Learned estimates of DFT results for known or invented materials (not calculations)

With ML-r2SCAN, we obtain for Sr2MgHfS5 (Cmc21) a ν of the strongest IR band of 182 cm⁻¹.